Throughout this document, values are a machine-learned model's estimates of what the named functional would produce, not calculations or measurements. Some random noise has been added.

If you need the work of adhesion (energy per area to part the interface into relaxed surfaces, leaving the impurity where the energy is lower) for a film of Ag(111) on Zr-ended aluminium diboride-type ZrB2(0001) with 0.44 ML of F at the interface (remark: not checked against measurements), surrogate r2SCAN gives 0.84 J/m2.
Surrogate r2SCAN+rVV10 separation energy per unit area (after relaxation, impurity kept on the side that minimizes the energy) for Al3Sc(111) in contact with HfC(001) (rock salt structure) across an interface containing an amount of Cl equivalent to 2/3 ML (remark: this method has passed no lab check, and failed one on pairs that react): 0.7 J/m2.
The predicted stepwise interstitial binding energy for the complex formed when interstitial Cu joins the vacancy-centred Mg3V cluster in Ge (Fd-3m) (remark: all defects neutral), using surrogate HSE06, is 1.9 eV.
For reference, the surrogate r2SCAN interfacial segregation energy for P on the Si sublattice sitting between the Y5Ge3 film and the Si(111) surface (remark: an idealized interface) is about -1.5 eV.
System: the S_i defect adjacent to an interstitial Hf atom in ZnSe; functional: surrogate HSE06; binding energy (neutral pair relative to its separate neutral parts, positive if bound): 3.3 eV.
At the surrogate HSE06 level, the binding energy (drop in energy from two distant neutral defects to one neutral pair) for vanadium substituting for Si adjacent to one S atom in an interstitial position in silicon is 2.2 eV.
The surrogate r2SCAN value of the interface segregation energy (referenced to the dopant inside the semiconductor, negative if the best interface site attracts it) for the Na_i defect at the interface that Si(111) forms with BaGe (remark: an idealized interface) is -1.2 eV.
Modelling the Bi-on-N substitution and substitutional Be on the Si site on neighbouring sites in orthorhombic Si2N2O with surrogate HSE06, one finds that the pair binding strength (energy by which the neutral pair lies below its separate neutral constituents) is about 3.9 eV.
With surrogate HSE06, the binding energy (cost of moving the two defects far apart, all species neutral) for the nearest-neighbour pair of a single Ru interstitial and interstitial vanadium in zinc-blende AlAs is about 1.4 eV.
Q: What is the surrogate r2SCAN segregation energy (dopant energy at the best interface site minus that inside the semiconductor) for a single Hf interstitial where ScPt meets Si(111) (remark: an idealized interface)? A: about -2.1 eV.
Q: What is the surrogate r2SCAN segregation energy (best interface site versus semiconductor bulk, negative values favour pile-up) for NiSi2 on Ge(001) with substitutional S on the Ge site at the interface (remark: an idealized interface)? A: -2.2 eV.
For the first-neighbour pair formed by a single Se atom replacing O and an interstitial Ru atom in ZnO (P63mc) (remark: all defects neutral), the surrogate HSE06 binding energy is 0.14 eV.
